Estimated by a model fitted to DFT

| Crystal | Space group | Case | Functional | Result |
|---|---|---|---|---|
| monoclinic gallium oxide | - | Fe–Y complex (Fe<sub>Ga</sub>–Y<sub>Ga</sub>) | ML-predicted HSE06 | binding energy E<sub>b</sub> (> 0 is attractive) for Fe<sub>Ga</sub> (q = 0) + Y<sub>Ga</sub> (q = 0) -> (Fe<sub>Ga</sub>-Y<sub>Ga</sub>) (q = 0) 0.06 eV |
| cubic boron arsenide | No. 216 | O–vacancy complex (O<sub>As</sub>–V<sub>As</sub>) | ML-estimated HSE06 | binding energy E<sub>b</sub> (> 0 is attractive) for O<sub>As</sub> (q = 0) + V<sub>As</sub> (q = +1) -> (O<sub>As</sub>-V<sub>As</sub>) (q = +1) 0.82 eV |
| beta-Si3N4 | P63/m | Ti on Si's site next to Y on Si's site | ML-predicted HSE06 | binding energy E<sub>b</sub> (> 0 is attractive) for neutral defects 0.25 eV |
| diamond-cubic germanium | - | C interstitial neighboring the vanadium interstitial | ML-predicted HSE06 | binding energy E<sub>b</sub> (> 0 is attractive) for Fermi level at the valence band maximum 1.22 eV |
| hexagonal lanthanum oxide | - | Ga–vacancy complex (Ga<sub>La</sub>–V<sub>La</sub>) | surrogate HSE06 | binding energy E<sub>b</sub> (> 0 is attractive) for Ga<sub>La</sub> (q = 0) + V<sub>La</sub> (q = -3) -> (Ga<sub>La</sub>-V<sub>La</sub>) (q = -3) 0.29 eV |
| α-quartz germanium dioxide | No. 152 | Cd–Te complex (Cd<sub>Ge</sub>–Te<sub>O</sub>) | surrogate HSE06 | binding energy E<sub>b</sub> (> 0 is attractive) for Cd<sub>Ge</sub> (q = 0) + Te<sub>O</sub> (q = +1) -> (Cd<sub>Ge</sub>-Te<sub>O</sub>) (q = +1) 4.01 eV |
| zinc-blende SiGe | F-43m | interstitial Cu next to interstitial H, an ordered alloy | surrogate HSE06 | binding energy E<sub>b</sub> (> 0 is attractive) for Cu<sub>i</sub> (q = +1) + H<sub>i</sub> (q = -1) -> (Cu<sub>i</sub>-H<sub>i</sub>) (q = 0) 0.9 eV |
| HfZrO4 | Pc | P on O's site next to Si on Hf's site, an ordered alloy | surrogate HSE06 | binding energy E<sub>b</sub> (> 0 is attractive) for P<sub>O</sub> (q = +7) + Si<sub>Hf</sub> (q = 0) -> (P<sub>O</sub>-Si<sub>Hf</sub>) (q = +7) 2.99 eV |